compound	space group	case	method	remark	result
Cs2LaYS4	#10	-	ML-r2SCAN + spin-orbit coupling	-	coefficient α of the SOC-induced valence-band spin splitting 0.0000 eV Å
Mg6O5S	P31m	neutral Mg vacancy	ML-r2SCAN+rVV10	-	vacancy-induced change in total magnetic moment 1.173 Bohr magnetons
Sr2CoRh3S8	#166	-	ML-r²SCAN	-	phonon contribution to the Helmholtz free energy (T = 298 K) 5 meV/atom
La3Pd12Mg	#123	-	ML-r²SCAN	-	colour parameter L* 75.3
Ba3SrZn2Ga2Au14	#189	-	ML-r²SCAN	-	mean imaginary dielectric constant ε₂ due to interband transitions at wavelengths of 800 to 2500 nm 36.7
ScAgZn17	R3m	-	ML-r²SCAN	-	daylight transmission at 10 nm thickness 11.9 %
CaUZnCoO6	#225	-	ML-r2SCAN+U shifted to the HSE06 gap	-	linear absorption coefficient (direct transitions, 589 nm) 0.0 per μm
La4C3	I-43d	(100) surface	ML-r²SCAN	-	predicted E_g,surf 0.18 eV
Ba2ZnGa	#160	-	ML-r2SCAN+rVV10	-	total DOS at the Fermi energy 0.62 per eV per atom
TaBr4H	#82	-	ML-r2SCAN+rVV10	-	max. phonon frequency 1791 1/cm
Cu3Pb	#59	-	ML-r²SCAN	-	unscreened Drude plasma energy 6.45 eV
Cu2AgAu2Al2	#12	-	ML-r²SCAN	-	elastic tensor component C12 120 GPa
Bi2Fe3O9	#5	-	ML-r²SCAN	-	E_coh 4.47 eV per atom
Fe6NiAlO2	Fm-3m	-	ML-r²SCAN	-	real permittivity ε′ at 633 nm 0.5
Sr2Y7Al17Pt14	#139	-	ML-r²SCAN	-	atomization energy per atom with SOC 5.26 eV per atom
43.5Al2O3–47.3WO3–9.2Y2O3 glass (mol%)	-	-	ML-r2SCAN+rVV10	a learned potential made the glass	mean bond length ⟨d⟩ 1.897 Å